Approximate values: calculated results with some random noise added.

At the approximate r²SCAN level, the migration energy barrier along the [0 0 1] direction for vacancy-mediated fluorine diffusion on the oxygen sublattice in trigonal GeO2 (P3121, α-quartz, charge state +3) (remark: The guest and the vacancy have formal charges of one sign, so they may repel, and be kept together only by the definition; In r2SCAN a form with the empty site further from the guest, or the host further rearranged, lies up to 0.2 eV below the lowest compact form) is 2.2 eV.
The approximate r²SCAN number for the metastable (1+/0) level relative to the valence band maximum of interstitial hydrogen adjacent to interstitial hydrogen (H_{i}–H_{i}) in bixbyite Y2O3 is about 1.07 eV.
According to approximate r²SCAN, the (1 0 0) in-plane migration barrier (upper bound) for migration of the zinc interstitial in monoclinic Al2O3 (C2/m, θ-phase, charge state 0) equals 2.4 eV.
The rigid work of separation that approximate r²SCAN assigns to crystalline AlTi on amorphous ZrO2 with 2 O/nm² between them (remark: a learned potential made the glass) is about 3.05 J m⁻².
The maximum E_saddle among steps that move the dopant obtained with approximate r²SCAN for vacancy-mediated titanium diffusion on the aluminum sublattice in AlAs (charge state -2) is about 0.65 eV.
For the hole injection barrier of Be3Bi/a-HfSiO4 (remark: a learned potential made the glass; doubtful), approximate r2SCAN with HSE06 band edges yields about 5.06 eV.
The approximate r²SCAN result for the metastable (4+/3+) level relative to the valence band maximum of C on N's site next to interstitial H in wurtzite AlN (P63mc) (remark: C_N–H_i(+4) may not be converged) is about 0.03 eV.
Within approximate r²SCAN, the upper bound to the energy barrier for migration in three dimensions for vacancy-mediated niobium diffusion on the germanium sublattice in tetragonal GeO2 (P42/mnm, rutile, charge state -3) comes to 4.22 eV.
According to approximate HSE06, the valence band offset (In0.5Ga0.5As relative to InP) for the In0.5Ga0.5As/InP(001) interface equals about 0.4 eV.
If approximate r²SCAN is used for vacancy-mediated chromium diffusion on the nickel sublattice in Ni, the resulting vacancy formation energy is 2.18 eV.
Density functional theory with approximate r2SCAN+rVV10 with HSE06 band edges puts the conduction band offset (Ga2O3 relative to WSe2) for R-3c Ga2O3(0001) on P63/mmc WSe2(0001) at about 0.78 eV.
According to approximate HSE06 + spin-orbit coupling, the electron injection barrier shift for selenium incorporated in the film on the silicon site surrounded by 4 titanium and 1 silicon atoms (site 1) in sample 1 of silicon contacted with amorphous Ti0.50Si0.50 equals -0.14 eV.
With approximate HSE06, the (1+/1−) level relative to the valence band maximum for Zr on La's site next to interstitial O in hexagonal La2O3 (P-3m1) is about 2.2 eV.
Within approximate r2SCAN with HSE06 band edges, the hole injection barrier for CoPt on 4H-SiC(0001) (remark: this method failed its lab check) comes to 1.59 eV.
For reference, the approximate r2SCAN+rVV10 with HSE06 band edges valence band offset (BaHfN2 relative to Se) for P4/nmm BaHfN2(001) on P3121 Se(10-10) is -0.16 eV.
